{"compound": "Y2MnNbGa4Co7", "space_group": "R32, no. 155", "method": "ML-r2SCAN", "longitudinal speed of sound [km/s]": 5.07}
{"compound": "CrO2F", "space_group": "I4/mmm", "method": "ML-r2SCAN", "phonon free energy at 100 K [meV per atom]": 71.5}